Machine-learning estimates, not calculations

[ML-predicted HSE06] o-HfO2 (Pca21), complex formed by Mo incorporated on the Hf sublattice and Y incorporated on the Hf sublattice: association energy for Mo_Hf^{6-} + Y_Hf^{-} ⇌ (Mo_Hf–Y_Hf)^{7-} (energy released on pairing) = -0.57 eV
[ML-estimated HSE06] anatase TiO2, complex formed by Li incorporated on the Ti sublattice and Zn incorporated on the Ti sublattice: association energy for Li_Ti^{3-} + Zn_Ti^{2-} ⇌ (Li_Ti–Zn_Ti)^{5-} (energy released on pairing) = -0.49 eV
[surrogate HSE06] zinc-blende CdTe (F-43m), Y on Cd's site next to Zr on Cd's site: association energy for neutral defects (energy released on pairing) = 0.1 eV
[ML-estimated HSE06] HfZrO4 (Pc), complex formed by Ge incorporated on the Hf sublattice and In incorporated on the Zr sublattice, chemically ordered alloy: association energy for Ge_Hf^{+} + In_Zr^{0} ⇌ (Ge_Hf–In_Zr)^{+} (energy released on pairing) = 0.34 eV
[estimated HSE06] α-quartz SiO2, complex formed by Nb incorporated on the Si sublattice and an O interstitial: association energy for Nb_Si^{+} + O_i^{-} ⇌ (Nb_Si–O_i)^{0} (energy released on pairing) = 2.51 eV
[ML-HSE06] monoclinic Ga2O3, complex formed by Ag incorporated on the Ga sublattice and an O-site vacancy: association energy for Ag_Ga^{-} + V_O^{2+} ⇌ (Ag_Ga–V_O)^{+} (energy released on pairing) = 1.87 eV
[estimated HSE06] diamond cubic Si (Fd-3m), Pt on Si's site next to interstitial Cl: association energy for Pt_Si^{-} + Cl_i^{+} ⇌ (Pt_Si–Cl_i)^{0} (energy released on pairing) = 1.23 eV
[ML-estimated HSE06] zinc-blende ZnS (F-43m), Ba on Zn's site next to Li on Zn's site: association energy for Ba_Zn^{0} + Li_Zn^{-} + h⁺ ⇌ (Ba_Zn–Li_Zn)^{0} (energy released on pairing) = 0.33 eV
[ML-predicted HSE06] cubic BAs, complex formed by La incorporated on the B sublattice and an interstitial F atom: association energy for La_B^{0} + F_i^{+} ⇌ (La_B–F_i)^{+} (energy released on pairing) = 0.75 eV
[estimated HSE06] zinc-blende GaP (F-43m), vacancy of P next to interstitial O: association energy for V_P^{-} + O_i^{0} ⇌ (V_P–O_i)^{-} (energy released on pairing) = 1.32 eV
[ML-estimated HSE06] wurtzite AlN (P63mc), complex formed by Cl incorporated on the N sublattice and Ti incorporated on the Al sublattice: association energy for Cl_N^{+} + Ti_Al^{0} ⇌ (Cl_N–Ti_Al)^{+} (energy released on pairing) = 1.76 eV
[estimated HSE06] α-GaN, complex formed by Mo incorporated on the Ga sublattice and Zr incorporated on the Ga sublattice: association energy for EF at the VBM (energy released on pairing) = -1.33 eV
[ML-predicted HSE06] α-quartz GeO2 (P3121), Mo on Ge's site next to Se on O's site: association energy for Fermi level at the host's own trapped hole's level (energy released on pairing) = -1.59 eV
[surrogate HSE06] hexagonal La2O3 (P-3m1), Mn on La's site next to Re on La's site: association energy for Mn_La^{2+} + Re_La^{4+} ⇌ (Mn_La–Re_La)^{6+} (energy released on pairing) = -0.53 eV
[ML-predicted HSE06] 4H-SiC (P63mc), complex formed by P incorporated on the Si sublattice and a C-site vacancy: association energy for P_Si^{+} + V_C^{-} ⇌ (P_Si–V_C)^{0} (energy released on pairing) = 1.98 eV
[surrogate HSE06] β-Si3N4 (P63/m), O on N's site next to interstitial Cr: association energy for O_N^{+} + Cr_i^{2+} ⇌ (O_N–Cr_i)^{3+} (energy released on pairing) = -1.64 eV
[ML-predicted HSE06] monoclinic ZrO2 (P21/c), Al on Zr's site next to As on O's site: association energy for neutral defects (energy released on pairing) = 3.24 eV
[estimated HSE06] 2H-MoS2, complex formed by K incorporated on the Mo sublattice and a Mo interstitial: association energy for EF at the VBM (energy released on pairing) = 1.4 eV
[ML-HSE06] C (Fd-3m), Al on C's site next to interstitial K: association energy for Al_C^{-} + K_i^{+} ⇌ (Al_C–K_i)^{0} (energy released on pairing) = 1.25 eV
[ML-predicted HSE06] ZB GaAs, complex formed by Fe incorporated on the Ga sublattice and N incorporated on the As sublattice: association energy for Fe_Ga^{0} + N_As^{0} ⇌ (Fe_Ga–N_As)^{0} (energy released on pairing) = 0.24 eV
[ML-predicted HSE06] h-BN (P63/mmc), Sr on B's site next to interstitial B: association energy for neutral defects (energy released on pairing) = 5.13 eV
[ML-predicted HSE06] zinc-blende SiGe, complex formed by Pt incorporated on the Ge sublattice and a Si-site vacancy, chemically ordered alloy: association energy for Pt_Ge^{0} + V_Si^{0} ⇌ (Pt_Ge–V_Si)^{0} (energy released on pairing) = 1.81 eV
[ML-HSE06] theta-Al2O3, complex formed by C incorporated on the O sublattice and Ga incorporated on the Al sublattice: association energy for C_O^{4+} + Ga_Al^{0} ⇌ (C_O–Ga_Al)^{4+} (energy released on pairing) = 0.22 eV
[ML-estimated HSE06] alpha-BeO, complex formed by Lu incorporated on the Be sublattice and an interstitial Na atom: association energy for Lu_Be^{+} + Na_i^{+} ⇌ (Lu_Be–Na_i)^{2+} (energy released on pairing) = -0.57 eV
[surrogate HSE06] MgO (Fm-3m), Br on O's site next to Ga on Mg's site: association energy for Br_O^{+} + Ga_Mg^{-} ⇌ (Br_O–Ga_Mg)^{0} (energy released on pairing) = 1.22 eV
[ML-estimated HSE06] Cu2O (Pn-3m), complex formed by Al incorporated on the Cu sublattice and Mo incorporated on the Cu sublattice: association energy for Al_Cu^{+} + Mo_Cu^{+} ⇌ (Al_Cu–Mo_Cu)^{2+} (energy released on pairing) = -0.39 eV
[estimated HSE06] bixbyite In2O3 (Ia-3), complex formed by C incorporated on the O sublattice and Fe incorporated on the In sublattice: association energy for C_O^{4+} + Fe_In^{-} ⇌ (C_O–Fe_In)^{3+} (energy released on pairing) = 2.53 eV
[ML-HSE06] wurtzite ZnO (P63mc), Ta on Zn's site next to interstitial Zn: association energy for Ta_Zn^{2+} + Zn_i^{2+} ⇌ (Ta_Zn–Zn_i)^{4+} (energy released on pairing) = -1.67 eV
[estimated HSE06] Si2N2O (Cmc21), Cd on Si's site next to Si on O's site: association energy for Cd_Si^{-} + Si_O^{+} ⇌ (Cd_Si–Si_O)^{0} (energy released on pairing) = 4.21 eV
[surrogate HSE06] 2H-WSe2 (P63/mmc), complex formed by Hf incorporated on the W sublattice and an interstitial vanadium atom: association energy for EF at the CBM (energy released on pairing) = 0.98 eV
[surrogate HSE06] CaF2 (Fm-3m), Re on Ca's site next to interstitial F: association energy for Re_Ca^{0} + F_i^{-} ⇌ (Re_Ca–F_i)^{-} (energy released on pairing) = 0.33 eV
[ML-estimated HSE06] zircon-type HfSiO4, complex formed by As incorporated on the Hf sublattice and an O-site vacancy: association energy for As_Hf^{+} + V_O^{0} ⇌ (As_Hf–V_O)^{+} (energy released on pairing) = 2.05 eV